# Neural-network predictions for real and hypothetical materials (not simulated directly)

formula, space group, theory, estimated band-gap energy [eV]
US2Cl2, P4mm, ML-r²SCAN+rVV10, 0.77
LaPdSb₂, "Cmcm, orthorhombic", ML-r²SCAN, 0.00
Nb8C4H, R-3m, ML-r²SCAN, 0.00
RbCaVS₄, "P1̄, triclinic", ML-r²SCAN+rVV10, 1.71